Within ML-r²SCAN+rVV10, Br4Hg2KTl (I4mm, tetragonal) is found to have a hole density of states mass of 1.46 m_e.